Estimates from a network trained on simulations for possibly hypothetical materials

Calculations on MnGa2GeS3 (space group P1, #1) with ML-r2SCAN yield a magnon band width of 17.8 meV.